Please note that all values here are machine-learned estimates of the indicated method's results, not actual calculations or measurements. Some random noise has been added.

Q: What is the surrogate HSE06 pair binding energy (energy released on pairing) for neutral defects for oxygen at a substitutional site next to tantalum at a substitutional site (O_Ge–Ta_Ge) in diamond-cubic germanium? A: 3.0 eV.
For interstitial H neighboring substitutional Ca (H_i–Ca_Si) in diamond cubic Si (#227), the binding energy Eb (positive means attraction) for neutral pair from neutral constituents at the surrogate HSE06 level of theory is about 2.61 eV.
The value we adopt for the surrogate HSE06 binding energy (positive if they attract) (between neutral defects) of the Sr-Mo pair (Sr_Ge–Mo_i) in α-Ge is about 2.18 eV.
The entry for Be on Si's site next to interstitial Pt in diamond cubic Si (Fd-3m) records the surrogate HSE06 binding energy (positive if they attract) (between neutral defects) as about 2.3 eV.
This section concerns the cobalt–gallium complex (Co_{Si}–Ga_{Si}) in zinc-blende SiGe (ordered alloy phase), whose binding energy (positive if they attract) (between neutral defects) in surrogate HSE06 is 0.6 eV.
In the case of the defect in diamond cubic Si made by adding interstitial Ti to the dopant-decorated vacancy Sb2V, the trapping energy (energy released when the neutral cluster binds one more neutral interstitial) from surrogate HSE06 is 2.0 eV.
For reference, the surrogate HSE06 binding energy of the complex (positive if bound) for neutral defects for Fe on Si's site next to P on Si's site in zinc-blende SiGe (F-43m, an ordered alloy) is 1.64 eV.
Note on interstitial B held at a vacancy with one N on neighbouring lattice sites in diamond cubic Si (remark: all defects neutral): interstitial trapping energy with surrogate HSE06 is 5.65 eV.
Checked the surrogate HSE06 incremental interstitial binding energy for the In2V complex in Si (silicon) with the Na_i defect attached (remark: all defects neutral) and got 1.4 eV.
For a vacancy of Ge next to vanadium on Ge's site in diamond-cubic Ge (Fd-3m), surrogate HSE06 gives the pairing energy (isolated defects minus complex) for neutral pair from neutral constituents as 2.0 eV.
In the surrogate HSE06 description of the Cd(Si)-Zr(Ge) associate in zinc-blende Si0.5Ge0.5 (F-43m, an ordered alloy), the complex binding energy for neutral defects (positive if bound) is about 0.9 eV.
As for the (Hf(i) + Zr(i)) complex in diamond-cubic Ge, the complex binding energy for neutral defects (> 0 is attractive) with surrogate HSE06 comes out at about 1.65 eV.
For reference, the surrogate HSE06 total cluster binding energy for a cluster of two In and two S substituted next to a vacancy in diamond-cubic Ge (remark: all defects neutral) is 6.1 eV.
The value we adopt for the surrogate HSE06 incremental interstitial binding energy of an interstitial Ag atom attached to a vacancy decorated with two Te on adjacent substitutional sites in diamond cubic Si (Fd-3m) (remark: all defects neutral) is about 3.3 eV.
Estimated interstitial detachment energy (cost of moving the added interstitial far from the cluster, all species neutral) for interstitial Pd attached to the vacancy-dopant cluster Sb2V in silicon (Si) (surrogate HSE06): 2.7 eV.
